1. Nb(110) on LiAlO2(100) (γ-LiAlO2 structure): ML-r²SCAN+rVV10 with HSE06 band edges Schottky barrier to the conduction band 1.92 eV